Machine-learning estimates for possibly hypothetical materials (not first-principles results)

[ML-r²SCAN+rVV10] RhTe2 contact to single-layer ZrSe2: unrelaxed work of separation W_sep = 0.30 J/m2
[ML-r²SCAN+rVV10] Sn2AsSe (I4_1/amd, No. 141): plasma frequency ωp = 5.26 eV
[ML-r²SCAN+rVV10] Mo6P2H15C6S5Cl (C2/m, No. 12): effective mass (holes) = 6.2 m₀
[ML-r²SCAN+rVV10 with HSE06 band edges] SrBi2O4 (100)/Ba3W2O9 (11-20) heterojunction: Ev(SrBi2O4) - Ev(Ba3W2O9) = 0.46 eV